Machine-learning estimates, not calculations

orthorhombic FeAl3Si2(001)/cubic KCl(100)
functional: ML-r2SCAN+rVV10
remark: this method failed a lab check: work of separation
work of separation: 0.5 J/m²

film of Zr(0001) on MgF2(101)
functional: ML-r2SCAN+rVV10
remark: this method failed a lab check: a work of adhesion's change between two substrates
work of separation: 1.2 J/m²

hexagonal LaGa2(10-12)/cubic LaMg(110)
functional: ML-r2SCAN+rVV10
work of separation: 2 J/m²

cubic NiAl(110)/tetragonal In(110)
functional: ML-r2SCAN+rVV10
work of separation: 1.7 J/m²

Fm-3m YP(100) on P-6m2 WC(10-11)
functional: ML-r2SCAN+rVV10
work of separation: 2.1 J/m²

P63/mmc Zr(10-10) on Fm-3m Pd(100)
functional: ML-r2SCAN+rVV10
work of separation: 5.4 J/m²

cubic Mo3Ge(100)/trigonal NiTe2(0001)
functional: ML-r2SCAN+rVV10
work of separation: 2.5 J/m²

I4/mcm Hf2Si(211) on Pm-3m ZrRu(110)
functional: ML-r2SCAN+rVV10
work of separation: 4.1 J/m²

orthorhombic Y4C5(100)/rhombohedral Ni3S2(10-11)
functional: ML-r2SCAN+rVV10
work of separation: 1.7 J/m²

cubic HfN(100)/orthorhombic Ta5B6(010)
functional: ML-r2SCAN+rVV10
work of separation: 4.7 J/m²

Cmcm ZrGe2(001) on Pm-3m Sc3InN(110)
functional: ML-r2SCAN+rVV10
work of separation: 2.1 J/m²

tetragonal Ga2Te5(121)/tetragonal Cu2CdGeSe4(001)
functional: ML-r2SCAN+rVV10
work of separation: 0.4 J/m²

rhombohedral LiPb(11-20)/rhombohedral PtCoO2(0001)
functional: ML-r2SCAN+rVV10
work of separation: 3.7 J/m²

cubic TbTe(100)/cubic Nb(100)
functional: ML-r2SCAN+rVV10
work of separation: 1.9 J/m²

Fm-3m Ir(111) on Pnma Nb2C(201)
functional: ML-r2SCAN+rVV10
work of separation: 4.9 J/m²

Fd-3m NdMg2(111) on Pmmn Ag3Sn(100)
functional: ML-r2SCAN+rVV10
work of separation: 2 J/m²

cubic ZnS(110)/trigonal BaSb2O6(10-11)
functional: ML-r2SCAN+rVV10
work of separation: 0.8 J/m²

cubic Si(110)/cubic BaF2(111)
functional: ML-r2SCAN+rVV10
work of separation: 0.8 J/m²

P63/mmc TiSe(10-10) on Cmcm CaTi2O4(001)
functional: ML-r2SCAN+rVV10
work of separation: 1 J/m²

tetragonal Sn(110)/cubic LuS(100)
functional: ML-r2SCAN+rVV10
work of separation: 1.2 J/m²

hexagonal NiSb(0001)/tetragonal RuO2(110)
functional: ML-r2SCAN+rVV10
work of separation: 2.3 J/m²

hexagonal YSi2(11-20)/cubic Pd(111)
functional: ML-r2SCAN+rVV10
work of separation: 3.9 J/m²

hexagonal NbAu2(11-20)/cubic PtIn2(111)
functional: ML-r2SCAN+rVV10
work of separation: 2.2 J/m²

cubic NbIr3(110)/rhombohedral CdCl2(0001)
functional: ML-r2SCAN+rVV10
remark: this method failed a lab check: work of separation
work of separation: 0.9 J/m²